Pm-3m NbRh3 (111) contact on R-3m BaTiF6 (11-20) by ML-r2SCAN+rVV10 with HSE06 band edges (remark: this method failed a lab check) → Schottky barrier Φ_n 0.6 eV
P2_13 CoSi (110) contact on Pnma YScO3 (001) by ML-r2SCAN+rVV10 with HSE06 band edges (remark: this method failed a lab check) → Schottky barrier Φ_n 2.7 eV